Estimated by a model fitted to DFT

When NdCd(111) on Sc2O2S(0001) is calculated with estimated r²SCAN+rVV10 (remark: this method failed a lab check: work of separation), the work of separation per unit area is 1 J m⁻².
We ran estimated r²SCAN+rVV10 on PdCoO2(01-12) on Tl2O(0001) (remark: this method failed a lab check: work of separation) and found that its work of separation per unit area is 0.8 J m⁻².